Surrogate-model predictions for materials that may not exist.

Crystal, Space group, Theory, Electrical resistivity at 300 K [μΩ·cm]
Mn6GaGe, I-4m2, ML-r²SCAN, 52
SnTa3S6, P63/mcm, ML-r²SCAN, 67
SiGeMo3AsP, P-6m2, ML-r²SCAN, 40.2
Zn2Nb2V7Ge, C2/m, ML-r²SCAN, 142
TiMo, Amm2, ML-PBEsol with spin–orbit coupling, 33.6
Ni8Al2Si, Cmmm, ML-r²SCAN, 14.9
Ti3GeN2, P6_3/mmc, ML-r²SCAN, 41.5
La8ScMg2, Pmm2, ML-r²SCAN, 185
Hf2TiS2, I4/mmm, ML-GGA-PBEsol, 25.4
ScMnFePb, P4/mmm, ML-GGA-PBEsol, 49
MoIr3, P6_3/mmc, ML-PBEsol with spin–orbit coupling, 16.9
LiAl6Te, I4/mmm, ML-GGA-PBEsol, 10.6